Approximate values from a learned model (not simulated directly):

Q: What does ML-HSE06+D3 give for triclinic MoB₂O₆ (space group P1)?
A: The predicted band gap is 4.10 eV.

Task: estimate the ML-r2SCAN result for orthorhombic Ga₂GeO₄F₂ (space group Pnma).
Answer: electronic permittivity 3.11

Q: What does ML-r²SCAN+rVV10 give for amorphous N55Ge35Si10 oxide (remark: a learned potential made the glass)?
A: The formation energy is -1.54 eV/atom.

Q: What does ML-r2SCAN give for PtLa3 (space group P63/mmc)?
A: The predicted band gap is 0.00 eV.

Q: What does ML-r²SCAN+rVV10 with HSE06 band edges give for a Sᵢ center in cubic ZnMg₁₅S₁₆ (space group Im3̄m) (remark: further charges may be stable)?
A: The transition level above valence band (+1/0) is 0.65 eV.

Task: estimate the ML-r²SCAN+rVV10 result for rhombohedral SrLi₄As₂ (space group R3̄m) (temperature: 300).
Answer: mean lattice thermal conductivity with one isotope of each element at 300 K by the Boltzmann equation in r2SCAN 4.0 W/(m K)

Q: What does ML-r2SCAN give for N-doped Cu at 850 K?
A: The free energy of segregation to grain boundaries is -0.57 eV.

Task: estimate the ML model of a learned potential result for melt-quenched amorphous SiAlScOxNy (Si:Al:Sc = 80:14:6, O:N = 60:40).
Answer: density 2.74 g/cm³

Task: estimate the ML-r²SCAN with HSE06 band edges result for LaIr₂ deposited on CdS(0001) (remark: this method failed a lab check).
Answer: electron barrier -0.39 eV

Task: estimate the ML-r2SCAN result for monoclinic HfBr₄ (hafnium tetrabromide) (space group C2/c).
Answer: electronic permittivity 3.65

Task: estimate the ML-r2SCAN result for orthorhombic CuGa₂CdSrBaP₄ (space group Pnma).
Answer: predicted band gap 0.00 eV

Task: estimate the ML-r2SCAN result for monoclinic SrSeS (space group C2/m).
Answer: mean electron mass 0.39 m_e

Q: What does ML-r2SCAN give for monoclinic AsOF₂ (space group P2₁)?
A: The static permittivity is 5.94.

Task: estimate the ML-HSE06 + spin-orbit coupling result for the InAsSb (Sb content 18.75%)–InAlAs (In content 93.75%) heterointerface grown on InP(001) (remark: this method failed a lab check).
Answer: electron barrier from the first layer into the second 0.04 eV

Q: What does ML-r²SCAN+U give for tetragonal Ni₂ZnF₆ (space group P4₂/mnm)?
A: The predicted band gap is 4.76 eV.

Q: What does ML-r²SCAN+D3 give for melt-quenched amorphous As₂₈Ge₇S₅₇Se₈ (remark: a learned potential made the glass)?
A: The formation energy is -0.09 eV/atom.

Task: estimate the ML-r²SCAN+rVV10 result for melt-quenched amorphous SiTaOxNy (Si:Ta = 54:46, O:N = 58:42) (remark: a learned potential made the glass).
Answer: formation energy -2.11 eV/atom

Q: What does ML-r2SCAN give for triclinic Dy₂GeO₇C (space group P1̄)?
A: The hole mass is 6.2 m_e.

Q: What does ML-r2SCAN give for monoclinic ScSbS₃ (space group P2₁/c)?
A: The static permittivity is 18.7.

Task: estimate the ML-r²SCAN with HSE06's shift result for amorphous Ta89Nb8Al3 oxide (remark: a learned potential made the glass; this method failed a lab check).
Answer: predicted Tauc gap 4.57 eV

Task: estimate the ML-r2SCAN result for orthorhombic BaSeO₃ (barium selenite) (space group Pmmn).
Answer: electronic permittivity 3.43

Q: What does ML-r2SCAN give for a-SiO₂/(Na,Cs)O_x/a-HfO₂ (Na:Cs = 75:25 in the interlayer) (remark: a learned potential made the glass; this method failed a lab check; the HfO2 is largely crystalline)?
A: The threshold shift is -1.917 V.

Task: estimate the ML-r2SCAN result for a Va_V⁰ center in hexagonal V₅Si₃ (pentavanadium trisilicide) (space group P6₃/mcm) (V-rich).
Answer: defect formation energy 2.31 eV

Q: What does ML-r²SCAN with HSE06's shift give for melt-quenched amorphous S₁₅Sn₄₄Te₄₁ (remark: a learned potential made the glass; this method failed a lab check)?
A: The predicted Tauc gap is 0.55 eV.